Mg5Ga2 on top of O-terminated diamond (001)
functional: ML-r2SCAN with HSE06 band edges
remark: this method failed a lab check
electron barrier: 3.75 eV

Pb (111)/TiO2 (101) (anatase structure) stack
functional: ML-r2SCAN+rVV10 with HSE06 band edges
electron barrier: 0.17 eV

Mg4Ir3Fe (I4/mmm)
functional: ML-DFT-r2SCAN
plasma frequency: 4.60 eV

interface of In0.625Al0.375P with GaAs, strained to InSb (001)
functional: ML-HSE06+SOC
remark: this method failed a lab check
hole barrier from the first layer into the second: -0.54 eV